These calculated values have been blurred a little, so none is exact

Compound; Space group; System; Functional; Remark; Result
α-Al2O3; -; Zn_Al-Zr_Al complex; approximate HSE06; -; +1/0 charge-state transition energy above the VBM 0.32 eV
2H-WS2; P63/mmc; Nb_W-V_W complex; approximate HSE06; Nb_W–v_W(-3) may not be converged; ε(-2/-3) referenced to the valence band edge 1.1 eV
monoclinic Ga2O3; -; Zn at a site normally held by Ga with substitutional Cl on the O site as its nearest neighbour; approximate HSE06; -; transition level above valence band (+1/0) 0.43 eV
monoclinic HfO2; P21/c; nearest-neighbor pair of a copper atom at an interstitial site and silicon substituting for hafnium; approximate HSE06; -; thermodynamic +2/+1 level above the valence band 2.06 eV
β-Si3N4; -; substitutional Ti on the Si sublattice paired with a missing Si atom; approximate HSE06; "the host may rearrange around Ti_Si–v_Si(-1); the host may rearrange around Ti_Si–v_Si(-2); Ti_Si–v_Si can rearrange into a lower defect"; transition level above valence band (-1/-2) 1.42 eV
zircon, ZrSiO4; -; vacant Si site directly beside H at an interstitial site; approximate HSE06; the host may rearrange around v_Si–H_i(0); 0/-3 level, VBM-referenced 2.54 eV
wurtzite AlN; -; first-neighbour pair formed by a single Li atom replacing Al and one Zn atom in place of a host Al atom; approximate HSE06; -; transition level above valence band (0/-1) 0.99 eV
diamond cubic Si; Fd-3m; interstitial F immediately neighbouring the Pt-on-Si substitution; approximate HSE06; at or just beyond a band edge in HSE06; ε(-1/-2) above the valence band maximum 1.6 eV